Approximate values: calculated results with some random noise added.

In the approximate HSE06 hybrid DFT description of Sn in place of Ge or Si at the interface of Si0.5Ge0.5 on Si(110) (1.19×10¹⁴ per cm²) (remark: the alloy is an ordered stand-in), the relative solute energy in bulk Si₀.₅Ge₀.₅ (solute in bulk Si taken as zero) is 0.11 eV.
Note on V_Si-mediated Al_Si diffusion in 4H-silicon carbide (P6₃mc, singly negative, unpaired electrons: 2): energy of the highest saddle point for an impurity jump with approximate r2SCAN meta-GGA is 3.43 eV.
What does approximate r2SCAN+rVV10 with HSE06 band edges give for the ΔEv (BiTeBr relative to GaSe) of 1L-GaSe/1L-BiTeBr (remark: this method failed a lab check: barrier for holes)? about -0.34 eV.
The short answer is that the approximate HSE06 hybrid DFT metastable (+4/+5) thermodynamic transition level below the conduction band edge for H in an interstitial position paired with a S-for-O substitution in β-gallium oxide (C2/m) (remark: S_O–H_i(+5) may not be converged; the host may rearrange around S_O–H_i(+5)) is about 2.84 eV.
In this work, the energy of the lowest-lying structure found with net charge -2 and pair distance 3.85 Å, referenced to the closest pair for a Zn-for-Al substitution paired with a Zn-for-Al substitution in sapphire (alumina) at the approximate r2SCAN meta-GGA level is about -0.15 eV.
Using approximate HSE06 hybrid DFT, we find that the pairing energy for neutral pair from neutral constituents (energy cost of separating the pair) for a Zn monovacancy paired with a Li-for-Zn substitution in InGaZnO₄ (IGZO) (P2/m, an ordered alloy) (remark: the host may rearrange around Li_Zn–v_Zn(0); the host may rearrange around v_Zn(0)) is 2.13 eV.
Going by approximate r2SCAN meta-GGA, the ΔE_seg (deepest site) for Na-doped Mo at 550 K should be about -1.34 eV.
